Machine-learning estimates, not calculations

[ML-estimated HSE06] Si in Fd-3m, Y migration by the interstitial mechanism, diamond-cubic, charge +3: migration barrier = 1.86 eV
[estimated HSE06] Cu2O in Pn-3m, W migration by the interstitial mechanism, cuprite, charge +2: migration barrier = 1.08 eV
[estimated HSE06] zinc-blende SZn, V_{S}-mediated Te_{S} diffusion, q=0: migration barrier = 2.85 eV
[ML-HSE06] rhombohedral LiO3Ta, diffusion of interstitial selenium, q=0: migration barrier = 0.81 eV
[ML-estimated r2SCAN] InP in F-43m, Al migration by the interstitial mechanism, zinc-blende, charge +1: migration barrier = 1.26 eV
[ML-estimated r2SCAN] SiC in P63mc, Fe migration by the vacancy mechanism, 4H, on Si's site, paired with a vacancy of Si, charge +2: migration barrier = 5.5 eV
[surrogate HSE06] β-Ga2O3, V_{O}-mediated Se_{O} diffusion, q=+2: migration barrier = 2.36 eV
[ML-predicted r2SCAN] rock-salt MgO, diffusion of interstitial platinum, q=0: migration barrier = 1.05 eV
[estimated HSE06] zircon-type O4SiZr, diffusion of interstitial hafnium, q=+4: migration barrier = 1.08 eV
[surrogate r2SCAN] rock-salt CTa, V_{C}-mediated P_{C} diffusion: migration barrier = 3.91 eV
[ML-estimated HSE06] LaAlO3 in R-3c, Ge migration by the interstitial mechanism, rhombohedral, charge 0: migration barrier = 1.02 eV
[ML-estimated r2SCAN] zinc-blende AsGa, diffusion of interstitial tungsten, q=0: migration barrier = 1.19 eV
[ML-HSE06] ordered ferroelectric HfO4Zr, diffusion of interstitial tantalum, q=+2: migration barrier = 2.34 eV
[estimated HSE06] SnO in P4/nmm, Pt migration by the interstitial mechanism, tetragonal, charge +2: migration barrier = 1.2 eV
[ML-estimated r2SCAN] bixbyite In2O3, diffusion of interstitial chlorine, q=+3: migration barrier = 1.64 eV
[ML-estimated r2SCAN] zinc-blende TeZn, diffusion of interstitial silicon, q=+2: migration barrier = 0.68 eV